Surrogate-model predictions

Formula; Symmetry; Case; Method; Remark; Result
zinc-blende BN; -; substitutional Be on the B site next to Mn on the B sublattice; ML-HSE06; shallow levels aren't counted; +1/0 thermodynamic level (from VBM) 1.4 eV
β-Ga2O3; -; nearest-neighbor pair of a Ga interstitial and a Ti atom occupying a Ga site; ML-predicted HSE06; shallow levels aren't counted; ε(+4/+3) referenced to the valence band edge 2.2 eV
HfO2; Pca21; extra N atom between lattice sites with P substituting for Hf as its nearest neighbour; ML-estimated HSE06; shallow levels aren't counted; location of ε(-4/-6) above the valence band edge 5.98 eV
sinoite (Si2N2O); -; complex of a vacant O site and substitutional Zr on the Si site at nearest-neighbour separation; ML-estimated HSE06; shallow levels aren't counted; transition level for 0/-1 relative to the VBM 4.82 eV
2H-WS2; -; complex of substitutional zirconium on the tungsten sublattice and interstitial manganese; estimated HSE06; shallow levels aren't counted; 0/-1 charge-state transition energy above the VBM 1.51 eV
cubic GaAs; -; interstitial F atom directly beside N occupying one As site; ML-HSE06; shallow levels aren't counted; position of the +1/-1 level above the VBM 0.32 eV
monoclinic ZrO2; -; W_Zr-Cu_i pair; ML-predicted HSE06; shallow levels aren't counted; (+4/+3) level measured from the valence band maximum 1.79 eV
wurtzite AlN; P63mc; V_Al-V_Al complex; ML-HSE06; shallow levels aren't counted; transition level above valence band (-3/-4) 3.29 eV